Neural-network predictions for materials that may not exist

## Zr3ScC2S2 [P3m1]
ML-r2SCAN, quasi-harmonic to first order results
mean linear thermal expansion at 300 K by r2SCAN: 7.4 10⁻⁶/K

## crystalline Ru3Pd/Al2O3 stack
ML-DFT-r2SCAN results
remark: a learned potential made the glass; this method failed a lab check
effective work function: 4.96 eV